# A fitted model's guesses for materials that may not exist

TbNiSb(110) (F-43m) on a CuInSe2(110) (I-42d) substrate was studied in ML-r2SCAN+rVV10 with HSE06 band edges (remark: 4f levels left out), where its valence offset (film less substrate) equals 0.60 eV.
RbNdS2(10-14) (R-3m) on a CuAlTe2(110) (I-42d) substrate was studied in ML-r2SCAN+rVV10 with HSE06 band edges (remark: 4f levels left out), where its valence offset (film less substrate) equals -1.51 eV.
Within ML-r2SCAN+rVV10 with HSE06 band edges, Na2Te(110) (Fm-3m) on a Te2O5(100) (P21) substrate, coincidence cell 2 is found to have a valence offset (film less substrate) of 2.05 eV.
SrZrN2(10-14) (R-3m) on a SiS2(100) (Ibam) substrate was studied in ML-r2SCAN+rVV10 with HSE06 band edges, where its valence offset (film less substrate) equals 3.19 eV.
Within ML-r2SCAN+rVV10 with HSE06 band edges, NaF(100) (Fm-3m) on a MgBe2N2(0001) (P-3m1) substrate, coincidence cell 2 is found to have a valence offset (film less substrate) of -5.07 eV.
NaInS2(10-14) (R-3m) on a ZnCl2(010) (Pna21) substrate was studied in ML-r2SCAN+rVV10 with HSE06 band edges, where its valence offset (film less substrate) equals 1.31 eV.
Within ML-r2SCAN+rVV10 with HSE06 band edges, Fm-3m PbSe(111) on R-3m NaHoS2(0001) (remark: 4f levels left out) is found to have a valence offset (film less substrate) of 1.75 eV.
P-4m2 InGaSb2(100) [zincblende (110)] on P41212 TeO2(101) was studied in ML-r2SCAN+rVV10 with HSE06 band edges, where its valence offset (film less substrate) equals 2.74 eV.
HfO2(001) (P42/nmc) on an IrF3(0001) (R-3c) substrate was studied in ML-r2SCAN+rVV10 with HSE06 band edges, where its valence offset (film less substrate) equals -1.92 eV.
Within ML-r2SCAN+rVV10 with HSE06 band edges, B6O(0001) (R-3m) on a CdZnTe2(001) (P-4m2) [zincblende (100)] substrate is found to have a valence offset (film less substrate) of -1.52 eV.
CaPtF6(01-12) (R-3) on a ZnO(0001)A (P63mc) substrate was studied in ML-r2SCAN+rVV10 with HSE06 band edges, where its valence offset (film less substrate) equals -1.41 eV.
AgAlSe2(101) (I-42d) on a TlErS2(0001) (R-3m) substrate was studied in ML-r2SCAN+rVV10 with HSE06 band edges (remark: 4f levels left out), where its valence offset (film less substrate) equals -1.34 eV.
NiPS3(001) (C2/m) on a ScAl3N4(010) (Cm) [wurtzite (11-20)] substrate was studied in ML-r2SCAN+rVV10 with HSE06 band edges, where its valence offset (film less substrate) equals -0.65 eV.
Ca3GeO(110) (Imma) on a TbPO4(100) (I41/amd) substrate was studied in ML-r2SCAN+rVV10 with HSE06 band edges (remark: 4f levels left out), where its valence offset (film less substrate) equals 5.79 eV.
Within ML-r2SCAN+rVV10 with HSE06 band edges, CdTe(111)B (F-43m) on a ThSiO4(100) (I41/amd) substrate is found to have a valence offset (film less substrate) of 3.28 eV.
MoS2(0001) (P63/mmc) on a PrAlO3(10-14) (R-3c) substrate was studied in ML-r2SCAN+rVV10 with HSE06 band edges (remark: 4f levels left out), where its valence offset (film less substrate) equals 2.04 eV.
InAs(110) (F-43m) on a ZnSnSb2(110) (I-42d) substrate was studied in ML-r2SCAN+rVV10 with HSE06 band edges, where its valence offset (film less substrate) equals -0.57 eV.
Within ML-r2SCAN+rVV10 with HSE06 band edges, Pnma LaBO3(101) on Cmce Bi2TeO6(110) is found to have a valence offset (film less substrate) of -0.29 eV.
Pnma Sr2Si(100) on Pnma Rb2ZnCl4(001) was studied in ML-r2SCAN+rVV10 with HSE06 band edges, where its valence offset (film less substrate) equals 5.22 eV.
Within ML-r2SCAN+rVV10 with HSE06 band edges, P63/mmc MnTe(10-10) on Pnma SnSe(100), fit 2 is found to have a valence offset (film less substrate) of -0.64 eV.
F-43m ZrCoBi(110) on P21/c Ba2TiO4(001) was studied in ML-r2SCAN+rVV10 with HSE06 band edges, where its valence offset (film less substrate) equals 3.31 eV.
NaBr(100) (Fm-3m) on a FeSi(110) (P213) substrate was studied in ML-r2SCAN+rVV10 with HSE06 band edges, where its valence offset (film less substrate) equals -2.22 eV.
Within ML-r2SCAN+rVV10 with HSE06 band edges, P4/nmm SnO(001) on Fm-3m CaO(100) is found to have a valence offset (film less substrate) of 0.99 eV.
Ge2As2Te5(0001) (P-3m1) on a SiC2N4(111) (Pn-3m) substrate was studied in ML-r2SCAN+rVV10 with HSE06 band edges, where its valence offset (film less substrate) equals 1.74 eV.
Within ML-r2SCAN+rVV10 with HSE06 band edges, Fm-3m SrF2(111) on C2/c ZnSiO3(110) is found to have a valence offset (film less substrate) of -1.62 eV.
Si3Ge(112) (P-4m2) [diamond structure (110)] on an InGaSb2(100) (P-4m2) [zincblende (110)] substrate was studied in ML-r2SCAN+rVV10 with HSE06 band edges, where its valence offset (film less substrate) equals -0.12 eV.
Within ML-r2SCAN+rVV10 with HSE06 band edges, SrHfO3(001) (Pnma) on an AlN(10-10) (P63mc) substrate is found to have a valence offset (film less substrate) of -1.38 eV.
CaSe(100) (Fm-3m) on a NaN3(01-12) (R-3m) substrate was studied in ML-r2SCAN+rVV10 with HSE06 band edges, where its valence offset (film less substrate) equals 1.90 eV.
Pna21 ZnCl2(010) on Fm-3m CaF2(110) was studied in ML-r2SCAN+rVV10 with HSE06 band edges, where its valence offset (film less substrate) equals 2.10 eV.
Within ML-r2SCAN+rVV10 with HSE06 band edges, P63/mmc MoTe2(0001) on P21/c LaVO4(010) is found to have a valence offset (film less substrate) of 3.06 eV.
Within ML-r2SCAN+rVV10 with HSE06 band edges, ZrSe3(001) (P21/m) on a BaPdS2(010) (Cmcm) substrate, coincidence cell 2 is found to have a valence offset (film less substrate) of -0.22 eV.
ZnSe(100) (F-43m) on a SrZnO2(001) (Pnma) substrate was studied in ML-r2SCAN+rVV10 with HSE06 band edges, where its valence offset (film less substrate) equals 1.58 eV.